Estimated by a model fitted to DFT

Crystal & System & Functional & Complex binding energy (Fermi energy at mid-gap, isolated defects minus complex) [eV] \\
\hline
4H-SiC & pair made of Ni at an interstitial site and S replacing Si & ML-HSE06 hybrid DFT & 0.45 \\